ML estimates

Task: estimate the ML-r2SCAN meta-GGA result for a dilute Bi solute in Ti (space group P63/mmc).
Answer: heat of solution from its element -0.36 eV